Estimates, from a fitted model

For each compound: ML-estimated Debye characteristic temperature [K]; ML-estimated bulk modulus [GPa]
YbIrSn is 209 130
LaSnPd is 239 80